Estimates for ideal, clean interfaces

* film of hexagonal NiSb(10-11) on hexagonal Ru(10-10): estimated r2SCAN+rVV10 work of separation (WoS) 3.32 J m⁻²
* film of rhombohedral RbTbS2(10-14) on cubic KCl(110): estimated r2SCAN+rVV10 work of separation (WoS) 0.37 J m⁻²
* Fm-3m TbAs(100) on P6/mmm MgB2(10-11): estimated r2SCAN+rVV10 work of separation (WoS) 1.27 J m⁻²
* film of monoclinic Nb2Se(001) on hexagonal GaS(0001): estimated r2SCAN+rVV10 (remark: this method failed a lab check: work of separation) work of separation (WoS) 0.45 J m⁻²
* film of 3C-Ag(111) on tetragonal Sr4As2O(001): estimated r2SCAN+rVV10 (remark: this method failed a lab check: work of separation) work of separation (WoS) 1.01 J m⁻²
* film of full-Heusler Co2MnGe(111) on rhombohedral RbHoS2(11-20): estimated r2SCAN+rVV10 (remark: this method failed a lab check: work of separation) work of separation (WoS) 1.6 J m⁻²
* Pb(001)/OsO2(110): estimated r2SCAN+rVV10 (remark: this method has passed no lab check, and failed one on pairs that react) interfacial cleavage energy 1.36 J m⁻²
* film of FeB-type ZrGe(110) on L12 ThRh3(100): estimated r2SCAN+rVV10 work of separation (WoS) 4.18 J m⁻²
* film of rhombohedral Bi(01-12) on body-centered cubic W(100): estimated r2SCAN+rVV10 work of separation (WoS) 2.85 J m⁻²
* Fm-3m Pd(100) on I-42m Cu2CdSiTe4(001): estimated r2SCAN+rVV10 (remark: this method failed a lab check: work of separation) work of separation (WoS) 2.23 J m⁻²
* film of rhombohedral PdCoO2(0001) on rhombohedral Ti5Al2C3(0001): estimated r2SCAN+rVV10 work of separation (WoS) 7.02 J m⁻²
* Fm-3m Cu(100) on Pm-3m HoHg(111): estimated r2SCAN+rVV10 work of separation (WoS) 2.63 J m⁻²
* film of face-centered cubic Pd(100) on cubic CoCr2O4(100): estimated r2SCAN+rVV10 (remark: this method failed a lab check: work of separation) work of separation (WoS) 1.71 J m⁻²
* film of tetragonal AgIn5Se8(001) on monoclinic Ba2ZnO3(001): estimated r2SCAN+rVV10 work of separation (WoS) 0.7 J m⁻²
* film of cubic Rb2Se(110) on hexagonal InGaO3(0001): estimated r2SCAN+rVV10 work of separation (WoS) 0.8 J m⁻²
* film of cubic LaSn3(100) on rhombohedral AlF3(01-12): estimated r2SCAN+rVV10 (remark: this method failed a lab check: work of separation) work of separation (WoS) 0.84 J m⁻²
* film of rhombohedral RbLaSe2(0001) on cubic LiBr(100): estimated r2SCAN+rVV10 work of separation (WoS) 0.17 J m⁻²
* film of cubic TaIr3(111) on trigonal CaMg2N2(0001): estimated r2SCAN+rVV10 (remark: this method failed a lab check: work of separation) work of separation (WoS) 2 J m⁻²
* film of cubic PdCu3(100) on pyroxene-type BiGaO3(001): estimated r2SCAN+rVV10 (remark: this method failed a lab check: work of separation) work of separation (WoS) 1.19 J m⁻²
* film of cubic TiN(100) on tetragonal HfH2(112): estimated r2SCAN+rVV10 work of separation (WoS) 2.14 J m⁻²
* Pm-3m SmRh(110) on P63/mmc Be(0001): estimated r2SCAN+rVV10 work of separation (WoS) 2.84 J m⁻²
* film of tetragonal NbRu(101) on orthorhombic Y3TaO7(100): estimated r2SCAN+rVV10 (remark: this method failed a lab check: work of separation) work of separation (WoS) 1.88 J m⁻²
* film of tetragonal ZrAl3(001) on NaCl-type ThP(100): estimated r2SCAN+rVV10 work of separation (WoS) 2.28 J m⁻²
* film of hexagonal WC(11-20) on tetragonal TiAlN2(110) [rock salt (100)]: estimated r2SCAN+rVV10 work of separation (WoS) 2.53 J m⁻²
* Im-3m V(110) on I4/mmm Ca4Sb2O(001): estimated r2SCAN+rVV10 (remark: this method failed a lab check: work of separation) work of separation (WoS) 1.49 J m⁻²
* film of cubic RhSi(110) on palmierite-type Ba3V2O8(01-12): estimated r2SCAN+rVV10 (remark: this method failed a lab check: work of separation) work of separation (WoS) 1.03 J m⁻²
* film of body-centered cubic Nb(100) on chalcopyrite AgAlTe2(110): estimated r2SCAN+rVV10 (remark: this method failed a lab check: work of separation) work of separation (WoS) 2.45 J m⁻²
* film of cubic ZrRu(100) on cubic LaS(100): estimated r2SCAN+rVV10 work of separation (WoS) 2.6 J m⁻²
* Fm-3m Al(110) on Fm-3m PtSn2(110): estimated r2SCAN+rVV10 work of separation (WoS) 1.54 J m⁻²
* film of cubic Co2MnGa(110) on tetragonal Pd4S(100): estimated r2SCAN+rVV10 work of separation (WoS) 3.84 J m⁻²
* film of cubic TbHg(110) on hexagonal Tm(0001): estimated r2SCAN+rVV10 work of separation (WoS) 2.4 J m⁻²
* film of tetragonal Sn(100) on orthorhombic PrScO3(001): estimated r2SCAN+rVV10 (remark: this method failed a lab check: work of separation) work of separation (WoS) 0.94 J m⁻²